Estimated by a model fitted to DFT

Crystal	System	Theory	Remark	(−1/−2) charge transition level below the CBM [eV]
zircon (ZrSiO4)	Y(Si)-Co(i)	surrogate HSE06 hybrid DFT	shallow levels aren't counted	0.45